Estimates from a network trained on simulations for materials that may not exist (not first-principles results):

[ML-r2SCAN+rVV10 with HSE06 band edges] MoSe2(0001) covered by AlAs(100), fit 2: valence band discontinuity ΔE_v (positive if higher in AlAs) = 0.4 eV
[ML-r2SCAN+rVV10 with HSE06 band edges] MgSe(100) covered by Cs2HgO2(101), fit 2: valence band discontinuity ΔE_v (positive if higher in Cs2HgO2) = 0.6 eV
[ML-r2SCAN+rVV10 with HSE06 band edges] hexagonal Si3N4(10-10) covered by CdP2(100): valence band discontinuity ΔE_v (positive if higher in CdP2) = 1.1 eV
[ML-r2SCAN+rVV10 with HSE06 band edges] Ca2Ga2O5(010) covered by triclinic HfZrO4(001) [baddeleyite (001)]: valence band discontinuity ΔE_v (positive if higher in HfZrO4) = -0.6 eV
[ML-r2SCAN+rVV10 with HSE06 band edges] InGaO3(10-12) covered by KAs(001): valence band discontinuity ΔE_v (positive if higher in KAs) = 3.5 eV
[ML-r2SCAN+rVV10 with HSE06 band edges] NiPS3(001) covered by monoclinic HfO2(10-1): valence band discontinuity ΔE_v (positive if higher in HfO2) = -0.2 eV
[ML-r2SCAN+rVV10 with HSE06 band edges] Si(100) covered by InBr(110): valence band discontinuity ΔE_v (positive if higher in InBr) = 0.0 eV
[ML-r2SCAN+rVV10 with HSE06 band edges] R3m GeTe(11-20) on P63/mmc K3P(0001): valence band discontinuity ΔE_v (positive if higher in GeTe) = 0.1 eV